Learned estimates of DFT results for possibly hypothetical materials

| compound | space group | theory | CBM effective mass [mₑ] |
|---|---|---|---|
| monoclinic SnMgNd2O6 | P21/c | ML-r²SCAN+rVV10 | 0.54 |
| triclinic CuC5N2H5I | P-1 | ML-r²SCAN+rVV10 | 4.0 |